compound	theory	remark	static dielectric constant
amorphous Zr66La20Mo14 oxide	ML-DFT-r2SCAN	a learned potential made the glass	22.8
a-Ga₂O₃-SiO₂-SnO₂-Al₂O₃ (31.1 mol% SnO₂, 21.6 mol% Ga₂O₃ and 13.5 mol% Al₂O₃, balance SiO₂)	ML-DFT-r2SCAN	a learned potential made the glass	9.2
amorphous S54Zn46 oxide	ML-DFT-r2SCAN	a learned potential made the glass	7.34
amorphous La58Ni42 oxide	ML-DFT-r2SCAN	a learned potential made the glass	21.6
amorphous Sn77Al14Ga9 oxide	ML-DFT-r2SCAN	a learned potential made the glass	13.8
a-Te₃₂Se₂₈Si₂₅Sb₁₅	ML-DFT-r2SCAN	a learned potential made the glass	12.3
a-Si₀.₇Ca₀.₂₁Ta₀.₀₉O₀.₅₈N₀.₈₄	ML-DFT-r2SCAN	a learned potential made the glass	10.2
amorphous Zr36Hf28Ti19Nb17 oxide	ML-DFT-r2SCAN	a learned potential made the glass	22.8
amorphous Sn43In32Sr19Hf6 oxide	ML-DFT-r2SCAN	a learned potential made the glass	15.0
a-Y₀.₇₆Sr₀.₂₄O₀.₇₆N₀.₄₁	ML-DFT-r2SCAN	a learned potential made the glass	19.0
a-SiO₂-ZrO₂-WO₃ (18 mol% ZrO₂ and 10 mol% WO₃, balance SiO₂)	ML-DFT-r2SCAN	a learned potential made the glass	5.76
amorphous Mg46Zn41Ge13 oxide	ML-DFT-r2SCAN	a learned potential made the glass	10.8
a-Si₀.₆₈B₀.₃₂O₁.₄₁N₀.₂₉	ML-DFT-r2SCAN	a learned potential made the glass	4.15
amorphous Nb73Zr17Ge10 oxide	ML-DFT-r2SCAN	a learned potential made the glass	20.7
amorphous ZrO₂-doped Ga₂O₃ (13.1 mol% ZrO₂)	ML-DFT-r2SCAN	a learned potential made the glass	11.9
a-Si₀.₇Mg₀.₃O₁.₂₄N₀.₃₁	ML-DFT-r2SCAN	a learned potential made the glass	6.74